Approximate values from a learned model for real and hypothetical materials.

## tetragonal Rb3MnF7 (space group P4/mbm), (100) face, from the bulk band edges
ML-r²SCAN+U results
VBM depth below vacuum: 6.50 eV

## BaBi2O6 (space group P63/mcm), (10-10) surface, from the bulk band edges
ML-DFT-HSE06 results
VBM depth below vacuum: 7.99 eV

## orthorhombic Li6MgTe4 (space group Cmcm), (114) face, from the bulk band edges
ML-DFT-r2SCAN results
VBM depth below vacuum: 5.07 eV

## monoclinic Li2Ba2US5 (space group C2/m), (001) face, from the bulk band edges
ML-DFT-r2SCAN results
VBM depth below vacuum: 3.66 eV